Surrogate-model predictions for known or invented materials (not simulated directly)

| Formula | Space group | Method | Bulk modulus [GPa] |
|---|---|---|---|
| Fe₉Ge₂As | P6₃/mmc | ML-r2SCAN | 148 |
| Ba2GeP2 | P21/c | ML-r2SCAN | 41.2 |
| C₅H₈N₂O₂ | Pnma | ML-r2SCAN+rVV10 | 15.2 |
| Cd₂Ir₂O₇ | Fd-3m | ML-r2SCAN | 193 |
| Cr₄Se₃S₃ | R3 | ML-r2SCAN | 78 |
| CsRuCuGeAs | Imm2 | ML-r2SCAN | 40.6 |
| Al3Ag2Co7 | R-3m | ML-r2SCAN | 147 |
| Ge3Se4 | P212121 | ML-r2SCAN+rVV10 | 23.4 |
| CaRb4Zr | F-43m | ML-r2SCAN | 8.9 |
| Rb₇Sc₂₁SiC₃Cl₄₈ | R3 | ML-r2SCAN+D4 | 24.4 |
| Hf₁₅Ga₃N₈ | Cmcm | ML-r2SCAN+rVV10 | 200 |
| Cr₂NiPt₃Rh₃ | Fmmm | ML-r2SCAN | 226 |
| Mn14Ag20Pd21Au5 | C2/m | ML-r2SCAN | 131 |
| Ca₂Ni₃GaSi₄ | P-4m2 | ML-r2SCAN | 112 |
| BaSrRh2O6 | P4/mmm | ML-r2SCAN | 171 |
| Li₂BeAlBO₅ | R-3m | ML-r2SCAN | 159 |